## BeIn$_2$S$_4$ (Fd$\bar{3}$m, #227), $\mathrm{Si_{Be}}$
ML-HSE06 hybrid DFT results
remark: further charges may be stable
charge-state transition level (0/-) referenced to the VBM: 2.42 eV

## Ba$_5$Ta$_4$O$_{15}$ (P$\bar{3}$m1, #164), $\mathrm{Mo_{Ta}}$
ML-r2SCAN with HSE06 band edges results
remark: further charges may be stable
charge-state transition level (0/-) referenced to the VBM: 4.06 eV

## SrSe (Fm-3m), Bi on Se's site
ML-r2SCAN+rVV10 with HSE06 band edges results
remark: further charges may be stable
charge-state transition level (0/-) referenced to the VBM: 1.46 eV

## double perovskite barium indium niobate, $\mathrm{V_{O}}$
ML-r2SCAN with HSE06 band edges results
remark: further charges may be stable
charge-state transition level (0/-) referenced to the VBM: 4.31 eV